These calculated values have been blurred a little, so none is exact

| formula | case | theory | remark | complex binding energy, C_i(+1) + F_i(-1) → C_i–F_i(0) [eV] |
|---|---|---|---|---|
| 4H-SiC | complex of an extra, interstitial C atom and a F interstitial | approximate HSE06 | the host may rearrange around C_i–F_i(0) | 1.46 |